Within ML-r²SCAN, Ga₂In₂Mn in P4/mbm is found to have a cohesive energy of the solid of 2.72 eV per atom. Cs₂O₁₃W₄ in P3m1 was studied in ML-r²SCAN, where its cohesive energy of the solid equals 6.10 eV per atom. Within ML-r²SCAN, HgNiGa in Pnma is found to have a cohesive energy of the solid of 2.72 eV per atom. Within ML-r²SCAN, Ge₄Te₅Y in R3̄m is found to have a cohesive energy of the solid of 3.39 eV per atom. Within ML-r²SCAN, B₁₅Lu₂Na₇O₃₀Sr in R32 is found to have a cohesive energy of the solid of 6.29 eV per atom. Within ML-r²SCAN, Ba24V3MnO31Cl in P4mm is found to have a cohesive energy of the solid of 5.44 eV per atom. Br₈Cs₂Se₃Zr in P1̄ was studied in ML-r2SCAN+rVV10, where its cohesive energy of the solid equals 3.20 eV per atom. Cs₃H₅ in Pnma was studied in ML-r²SCAN, where its cohesive energy of the solid equals 1.89 eV per atom. Within ML-r²SCAN, B₆FeY₂ in Pbam is found to have a cohesive energy of the solid of 6.22 eV per atom. N₄₈NiW₂₃ in C222 was studied in ML-r²SCAN, where its cohesive energy of the solid equals 6.03 eV per atom. Se4H4CoN2Mg6V2 in C2/c was studied in ML-r2SCAN+rVV10, where its cohesive energy of the solid equals 3.83 eV per atom. C₅Nb₆ in C2/m was studied in ML-r²SCAN, where its cohesive energy of the solid equals 7.61 eV per atom. Ag₃AlO₅Sn in C2/m was studied in ML-r2SCAN+rVV10, where its cohesive energy of the solid equals 4.59 eV per atom. Al₂Cu₈Si in Amm2 was studied in ML-r²SCAN, where its cohesive energy of the solid equals 4.06 eV per atom. Within ML-r²SCAN, Ga₅MoRu₆ in Cmmm is found to have a cohesive energy of the solid of 5.17 eV per atom. Within ML-r²SCAN, LaSi19Pd3 in R-3 is found to have a cohesive energy of the solid of 4.63 eV per atom. B₂ReRu in P6̄m2 was studied in ML-r²SCAN, where its cohesive energy of the solid equals 6.83 eV per atom. LaY3Mn4Si4 in P4mm was studied in ML-r²SCAN, where its cohesive energy of the solid equals 4.63 eV per atom. Within ML-r²SCAN, InK₃O₈Pt₃Rh in C2 is found to have a cohesive energy of the solid of 4.31 eV per atom. AlAuSi in C2/m was studied in ML-r²SCAN, where its cohesive energy of the solid equals 4.04 eV per atom. CsSr9Ti9N15 in C2/m was studied in ML-r2SCAN+rVV10, where its cohesive energy of the solid equals 5.47 eV per atom. Br₂Cl₂F₂PdRb₂ in C2/m was studied in ML-r2SCAN+rVV10, where its cohesive energy of the solid equals 3.12 eV per atom. Rb₂SbSe₄ in C2/m was studied in ML-r2SCAN+rVV10, where its cohesive energy of the solid equals 3.00 eV per atom. Bi₃Ga₄Si in I4̄2m was studied in ML-r²SCAN, where its cohesive energy of the solid equals 2.76 eV per atom. Within ML-r2SCAN+rVV10, WMo3Te2Se2S4 in P3m1 is found to have a cohesive energy of the solid of 4.79 eV per atom. LaHfIr2Ga in I-4m2 was studied in ML-r²SCAN, where its cohesive energy of the solid equals 6.38 eV per atom. ordered YSb₀.₂₅P₀.₇₅ in Pmmm was studied in ML-r2SCAN+rVV10, where its cohesive energy of the solid equals 5.58 eV per atom. CsSeTe₂TlZr in P2₁/c was studied in ML-r²SCAN, where its cohesive energy of the solid equals 3.69 eV per atom. Nb3Bi2Te7Rh in P6322 was studied in ML-r²SCAN, where its cohesive energy of the solid equals 3.92 eV per atom. Within ML-r²SCAN, DyNaPd₁₀Se₈Te₈ in P6̄m2 is found to have a cohesive energy of the solid of 3.56 eV per atom. Ba₁₅Ga₆Si₄V₄Zn₆ in P6₃/mmc was studied in ML-r²SCAN, where its cohesive energy of the solid equals 3.03 eV per atom. Within ML-r²SCAN, Cr₅Ta₆V in Immm is found to have a cohesive energy of the solid of 5.79 eV per atom.